Values estimated by a neural network for known or invented materials (not calculations):

Calculations on cubic V(110) grown on cubic C(111), fit 4 with ML-r2SCAN+rVV10 (remark: this method failed a lab check) yield an interface separation energy of 7.0 J m-2.